Values estimated by a neural network for known or invented materials.

## MgAl2TeO6 (space group C2/c)
ML-r2SCAN shifted to the HSE06 gap + spin-orbit coupling results
optical birefringence (λ → ∞): 0.113

## AlNaSe₂ (space group I4/mcm, No. 140)
ML-r2SCAN+rVV10 results
electron effective mass along c: 0.218 m₀

## RbAmAg12Te2Se3 (space group P63mc)
ML-r2SCAN+rVV10 results
absorptive part of the interband relative permittivity at 0.5 eV: 9.7

## Y3Zn22Cd11Sb2Ir (space group C2/m)
ML-DFT-r2SCAN results
absorptive part of the interband relative permittivity at 1.25 eV: 46.4

## C₁₀H₁₈N₄O₄S₃ (space group P1̄, No. 2)
ML-r2SCAN+rVV10 shifted to the HSE06 gap results
photon energy at which the direct absorption coefficient reaches 1 μm⁻¹: 4.55 eV

## K4Ca3Th2Zr3Se15 (space group C2/m)
ML-r2SCAN+rVV10 results
energy separation between the two highest valence bands: 0.003 eV

## Br₃Pt₄Zn (space group P4/mmm, No. 123)
ML-DFT-r2SCAN results
minimum plasma frequency: 1.17 eV

## Li3MoO3F3 (space group R3)
ML-DFT-r2SCAN results
F_vib(100 K): 66.3 meV atom⁻¹

## Ge₅Mn₄Pd₃ (space group P4mm, No. 99)
ML-DFT-r2SCAN results
Young's modulus (Y): 82 GPa

## Ba2Pt2Ga3 (space group C2/m)
ML-DFT-r2SCAN results
bulk/shear modulus ratio: 2.46

## cadmium telluride (space group P6₃mc, No. 186), Cd-site Yb, growth conditions most conducive to defect formation
ML-r2SCAN+rVV10 with HSE06 band edges results
remark: further charges may be stable
E_form at the VBM (q = +1): 0.73 eV

## CuNa₅Sb₂ (space group R3̄m, No. 166)
ML-r2SCAN+rVV10 shifted to the HSE06 gap results
n(E ⊥ c) at 589 nm: 3.45

## Au₂Pt₉Zr (space group P4/mmm, No. 123)
ML-DFT-r2SCAN results
largest principal value of ωp: 4.94 eV

## Ni₄SbSc (space group R32, No. 155)
ML-DFT-r2SCAN results
ħω of the lowest plasmon: 15.3 eV

## Ba₂InW₂ (space group Immm, No. 71)
ML-DFT-r2SCAN results
reflectivity for light of wavelength 633 nm: 46.8 %

## Hf₂Sr₃Y₃Zn₁₆ (space group Pmmn, No. 59)
ML-DFT-r2SCAN results
absorptive part of the interband relative permittivity at 0.5 eV: 82

## AlCa₂Rh₂ (space group C2/c, No. 15)
ML-DFT-r2SCAN results
root-mean-square Fermi velocity: 4.64 ×10⁵ m/s

## Nb₈Si (space group I4mm, No. 107)
ML-DFT-r2SCAN results
−ε1/ε2 at 633 nm: 0.34

## film of fcc Pt(100) on tetragonal Hf₂Ge(211), coincidence cell 4
ML-r2SCAN+rVV10 results
closest atomic contact across the interface: 2.42 Å

## VSi2 on α-Ga2O3(0001)
ML-r2SCAN with HSE06 band edges results
remark: this method failed a lab check
hole Schottky barrier: 4.38 eV

## FMnMoNaO₄ (space group R3, No. 146)
ML-r2SCAN+U results
net magnetization: 0.000 T

## Mn₄Yb₂Zn₂Zr (space group I4̄, No. 82)
ML-r2SCAN+rVV10 results
energy of cohesion: 3.22 eV/atom

## Au₂Ba₃Pt₇ (space group R3̄m, No. 166)
ML-DFT-r2SCAN results
N(EF): 0.498 per eV per atom

## palladium(II) sulfide (space group P4₂/mmc, No. 131), Pd-site Ho
ML-r2SCAN with HSE06 band edges results
remark: further charges may be stable; 4f levels left out
(+/0) charge transition level below the CBM: 0.04 eV